Output of a DFT surrogate for known or invented materials (not first-principles results)

According to an ML model of a dielectric-dependent hybrid+SOC, β-In0.25Ga1.75O3/β-Al1.5In0.5O3 on β-Al0.5Ga1.5O3(001) (remark: this method failed a lab check) has a VBO (β-In0.25Ga1.75O3 relative to β-Al1.5In0.5O3) of 0.26 eV. At the ML-HSE06 hybrid DFT level, C7H12Cl3NO4 (P-1, no. 2) shows a predicted VBM–CBM gap of 5.17 eV. At the ML-r2SCAN meta-GGA level, InZnMgLiO4 (P-1, no. 2) shows an elastic shear modulus of 61 GPa. According to ML-r2SCAN+rVV10 with HSE06 band edges, SrY2O4(001) [Pnma] covered by RuP2(101) [Pnnm], coincidence cell 2 has a VBO (RuP2 relative to SrY2O4) of 2.60 eV. According to ML-r2SCAN meta-GGA, the PtAg5Cu5Ca7(101) surface (P4/mmm, no. 123) has an E_vac − E_F of 2.92 eV. According to ML-RPBE, the (114) surface of HfTiNbV6IrRh2 (I-4m2) has a H adsorption energy (RPBE) of -0.91 eV. According to ML-r2SCAN meta-GGA, NbHf3O (Pm-3m, no. 221) has an elastic shear modulus of 82 GPa. At the ML-r2SCAN with hybrid band edges level, amorphous Hf0.8Sm0.2O1.9 on top of 4H-SiC (remark: a learned potential made the glass; this method failed a lab check; 4f levels left out) shows a CBO (Hf0.8Sm0.2O1.9 minus 4H-SiC) of 0.71 eV. According to ML-r2SCAN meta-GGA, Zn4Ni15Hf (P4/mmm, no. 123) has an E_f of -0.17 eV per atom. At the ML-HSE06 hybrid DFT level, Ti15AlTlGePb8O51 (Cm, no. 8) shows a predicted VBM–CBM gap of 2.57 eV. According to ML-r2SCAN meta-GGA, NbO2Cl (Pnma, no. 62) has a r2SCAN electronic dielectric constant of 4.41. At the ML-r2SCAN meta-GGA level, B/Ir site exchange in Ir2B7 (Pbam, no. 55) (charge: 0) shows an E_f (close antisite pair) of 2.97 eV. According to ML-r2SCAN+rVV10, Cu3VS4(100) [P-43m] covered by Rb2Te(111) [Fm-3m] (remark: this method failed a lab check) has a work per unit area to separate the interface into two free surfaces of 0.78 J m-2. At the ML-r2SCAN+rVV10 level, AlAcRb2Cs2Fr2Cl12 (C2/m, no. 12) shows a m_h* of 8.3 m_e. According to ML-r2SCAN+rVV10 with HSE06 band edges, TiS3 monolayer contacted by Cd(10-10) (remark: this method failed a lab check) has an n-type SBH of 0.17 eV. According to ML-GGA-PBEsol, the W11Ta5(010) surface (Pm, no. 6) has an E_vac − E_F of 4.83 eV. According to ML-r2SCAN+rVV10, Ba2ZnSr3 (Cm) has a predicted VBM–CBM gap of 0.00 eV. According to ML-r2SCAN meta-GGA, the (012) surface of Zr2SnO5 (P21/m) (from the bulk band edges) has a VBM depth below vacuum of 5.58 eV. According to ML-r2SCAN+rVV10, HgSr2As2 (Cmc21, no. 36) has a m_h* of 0.39 m_e. According to ML-r2SCAN+rVV10, the (116) surface of C16H8O10Sc2 (I4122) (from the bulk band edges) has a VBM depth below vacuum of 6.88 eV. According to ML-GGA-PBEsol, Cu3La3As4 (I-43d, no. 220) has a bulk modulus B of 88 GPa. According to ML-r2SCAN meta-GGA, the Na2CsBN2(001) surface (I4/mmm, no. 139) has a surface formation energy of 0.38 J m-2. According to ML-r2SCAN meta-GGA, Al59Zr41 glass (remark: a learned potential made the glass; the modulus is about 15% above a fully relaxed glass's) has a modulus of elasticity in tension of 120 GPa. According to ML-r2SCAN+rVV10, MgCu2SiSe4 (I-42m, no. 121) (remark: without LO-TO splitting) has an ω_max(Γ) of 411 cm⁻¹.